Approximate values from a learned model for known or invented materials

At the ML-r2SCAN with HSE06 band edges level, the Mo3Os/Ge(111) metal-semiconductor junction (remark: this method failed a lab check) shows an electron barrier of 0.61 eV.